ML estimates (not first-principles results).

According to ML-DFT-r2SCAN, Y5Ni9Sn6GeIr2 in P-4, #81 has an electronic density of states at the Fermi level N(EF) of 0.63 per eV per atom.